At the ML-r²SCAN level, an amorphous SiO2–HfO2 dielectric stack incorporating a layer of Yb–Sc–O with cation fractions of 75% Yb and 25% Sc (remark: a learned potential made the glass; this method failed a lab check; the HfO2 is largely crystalline) shows a shift in threshold voltage of -0.22 V.
At the ML-r²SCAN level, an amorphous SiO2–HfO2 dielectric stack incorporating a layer of Ac–Y–O with cation fractions of 75% Ac and 25% Y (remark: a learned potential made the glass; this method failed a lab check; the HfO2 is largely crystalline) shows a shift in threshold voltage of -0.56 V.
According to ML-r²SCAN, an amorphous SiO2–HfO2 dielectric stack incorporating a layer of Be–Lu–O with cation fractions of 75% Be and 25% Lu (remark: a learned potential made the glass; this method failed a lab check; the HfO2 is largely crystalline) has a shift in threshold voltage of -0.03 V.
According to ML-r²SCAN, an amorphous SiO2–HfO2 dielectric stack incorporating a layer of Lu–V–O with cation fractions of 75% Lu and 25% V (remark: a learned potential made the glass; this method failed a lab check; the HfO2 is largely crystalline) has a shift in threshold voltage of -0.17 V.
At the ML-r²SCAN level, amorphous SiO2/HfO2 with an oxide layer of 50% Gd and 50% La, at 10.9×10¹⁴ cations/cm² (remark: a learned potential made the glass; this method failed a lab check; the HfO2 is largely crystalline) shows a shift in threshold voltage of -0.56 V.
According to ML-r²SCAN, amorphous SiO2/HfO2 with an oxide layer of 50% Dy and 50% Nd (remark: a learned potential made the glass; this method failed a lab check; the HfO2 is largely crystalline) has a shift in threshold voltage of -0.49 V.
According to ML-r²SCAN, an amorphous SiO2–HfO2 dielectric stack incorporating a layer of Pm–Po–O with cation fractions of 75% Pm and 25% Po (remark: a learned potential made the glass; this method failed a lab check; the HfO2 is largely crystalline) has a shift in threshold voltage of -0.76 V.
According to ML-r²SCAN, an amorphous SiO2–HfO2 dielectric stack incorporating a layer of Al–Ag–O with cation fractions of 75% Al and 25% Ag (remark: a learned potential made the glass; this method failed a lab check; the HfO2 is largely crystalline) has a shift in threshold voltage of -0.35 V.
At the ML-r²SCAN level, an amorphous SiO2–HfO2 dielectric stack incorporating a layer of Sn–Zr–O with cation fractions of 50% Sn and 50% Zr (remark: a learned potential made the glass; this method failed a lab check; the HfO2 is largely crystalline) shows a shift in threshold voltage of -0.10 V.
At the ML-r²SCAN level, an amorphous SiO2–HfO2 dielectric stack incorporating a layer of La–Pa–O with cation fractions of 50% La and 50% Pa (remark: a learned potential made the glass; this method failed a lab check; the HfO2 is largely crystalline) shows a shift in threshold voltage of -0.35 V.
According to ML-r²SCAN, an amorphous SiO2–HfO2 dielectric stack incorporating a layer of Sn–C–O with cation fractions of 75% Sn and 25% C (remark: a learned potential made the glass; this method failed a lab check; the HfO2 is largely crystalline) has a shift in threshold voltage of -0.08 V.
At the ML-r²SCAN level, an amorphous SiO2–HfO2 dielectric stack incorporating a layer of Y–Dy–O with cation fractions of 75% Y and 25% Dy (remark: a learned potential made the glass; this method failed a lab check; the HfO2 is largely crystalline) shows a shift in threshold voltage of -0.39 V.
According to ML-r²SCAN, amorphous SiO2/HfO2 with an oxide layer of 50% Ac and 50% Sc (remark: a learned potential made the glass; this method failed a lab check; the HfO2 is largely crystalline) has a shift in threshold voltage of -0.41 V.
According to ML-r²SCAN, an amorphous SiO2–HfO2 dielectric stack incorporating a layer of Pm–Sr–O with cation fractions of 75% Pm and 25% Sr (remark: a learned potential made the glass; this method failed a lab check; the HfO2 is largely crystalline) has a shift in threshold voltage of -0.75 V.
According to ML-r²SCAN, an amorphous SiO2–HfO2 dielectric stack incorporating a layer of Ti–Sr–O with cation fractions of 75% Ti and 25% Sr (remark: a learned potential made the glass; this method failed a lab check; the HfO2 is largely crystalline) has a shift in threshold voltage of -0.39 V.
At the ML-r²SCAN level, amorphous SiO2/HfO2 with an oxide layer of 75% Tb and 25% Ga (remark: a learned potential made the glass; this method failed a lab check; the HfO2 is largely crystalline) shows a shift in threshold voltage of -0.32 V.
According to ML-r²SCAN, an amorphous SiO2–HfO2 dielectric stack incorporating a layer of Gd–B–O with cation fractions of 75% Gd and 25% B (remark: a learned potential made the glass; this method failed a lab check; the HfO2 is largely crystalline) has a shift in threshold voltage of -0.36 V.
At the ML-r²SCAN level, an amorphous SiO2–HfO2 dielectric stack incorporating a layer of Gd–Ti–O with cation fractions of 75% Gd and 25% Ti (remark: a learned potential made the glass; this method failed a lab check; the HfO2 is largely crystalline) shows a shift in threshold voltage of -0.32 V.
At the ML-r²SCAN level, an amorphous SiO2–HfO2 dielectric stack incorporating a layer of P–Ag–O with cation fractions of 75% P and 25% Ag (remark: a learned potential made the glass; this method failed a lab check; the HfO2 is largely crystalline) shows a shift in threshold voltage of -0.79 V.
According to ML-r²SCAN, an amorphous SiO2–HfO2 dielectric stack incorporating a layer of Dy–Ta–O with cation fractions of 75% Dy and 25% Ta (remark: a learned potential made the glass; this method failed a lab check; the HfO2 is largely crystalline) has a shift in threshold voltage of -0.27 V.
At the ML-r²SCAN level, an amorphous SiO2–HfO2 dielectric stack incorporating a layer of La–Sn–O with cation fractions of 75% La and 25% Sn (remark: a learned potential made the glass; this method failed a lab check; the HfO2 is largely crystalline) shows a shift in threshold voltage of -0.53 V.
At the ML-r²SCAN level, an amorphous SiO2–HfO2 dielectric stack incorporating a layer of Tb–Ba–O with cation fractions of 75% Tb and 25% Ba (remark: a learned potential made the glass; this method failed a lab check; the HfO2 is largely crystalline) shows a shift in threshold voltage of -0.72 V.
According to ML-r²SCAN, an amorphous SiO2–HfO2 dielectric stack incorporating a layer of Ge–U–O with cation fractions of 50% Ge and 50% U (remark: a learned potential made the glass; this method failed a lab check; the HfO2 is largely crystalline) has a shift in threshold voltage of -0.20 V.
At the ML-r²SCAN level, an amorphous SiO2–HfO2 dielectric stack incorporating a layer of Mg–Rb–O with cation fractions of 50% Mg and 50% Rb (remark: a learned potential made the glass; this method failed a lab check; the HfO2 is largely crystalline) shows a shift in threshold voltage of -1.28 V.
According to ML-r²SCAN, an amorphous SiO2–HfO2 dielectric stack incorporating a layer of La–Sr–O with cation fractions of 50% La and 50% Sr (remark: a learned potential made the glass; this method failed a lab check; the HfO2 is largely crystalline) has a shift in threshold voltage of -0.96 V.
According to ML-r²SCAN, amorphous SiO2/HfO2 with an oxide layer of 50% Be and 50% U (remark: a learned potential made the glass; this method failed a lab check; the HfO2 is largely crystalline) has a shift in threshold voltage of -0.06 V.
According to ML-r²SCAN, an amorphous SiO2–HfO2 dielectric stack incorporating a layer of Nb–Sc–O with cation fractions of 75% Nb and 25% Sc (remark: a learned potential made the glass; this method failed a lab check; the HfO2 is largely crystalline) has a shift in threshold voltage of -0.14 V.
According to ML-r²SCAN, amorphous SiO2/HfO2 with an oxide layer of 50% In and 50% Sc (remark: a learned potential made the glass; this method failed a lab check; the HfO2 is largely crystalline) has a shift in threshold voltage of -0.12 V.
According to ML-r²SCAN, an amorphous SiO2–HfO2 dielectric stack incorporating a layer of W–Ce–O with cation fractions of 75% W and 25% Ce (remark: a learned potential made the glass; this method failed a lab check; the HfO2 is largely crystalline) has a shift in threshold voltage of -0.39 V.
At the ML-r²SCAN level, amorphous SiO2/HfO2 with an oxide layer of 75% Nb and 25% La (remark: a learned potential made the glass; this method failed a lab check; the HfO2 is largely crystalline) shows a shift in threshold voltage of -0.28 V.
At the ML-r²SCAN level, amorphous SiO2/HfO2 with an oxide layer of 50% Mg and 50% Y (remark: a learned potential made the glass; this method failed a lab check; the HfO2 is largely crystalline) shows a shift in threshold voltage of -0.37 V.